Estimates for ideal, clean interfaces

Calculations on fcc Cu(100)/cubic MgPd(110) with surrogate r2SCAN+rVV10 yield an ideal work of separation of 2.75 J/m².
With surrogate r2SCAN+rVV10, we obtain for Pnma LaGaO3(001) on P-4m2 AlInP2(112) [zincblende (110)] an ideal work of separation of 1.8 J/m².